Machine-learning estimates, not calculations

When the 1NN complex of a single Ta atom replacing Hf with interstitial Li in o-HfO2 in Pca21 is calculated with surrogate HSE06, the energy gain upon Ta_Hf(-4) + Li_i(+1) → Ta_Hf–Li_i(-3) is 1.53 eV.

We ran ML-predicted HSE06 on substitutional Fe on the Ga site paired with the Cu interstitial at nearest-neighbour distance in wurtzite GaN in P63mc and found that its complex binding energy for total charge +2 is 0.41 eV.